At the ML-DFT (r2SCAN) level, Rb₈Tb₇P₁₆ (0001) (space group R-3m) shows a surface energy of 0.3 J/m2.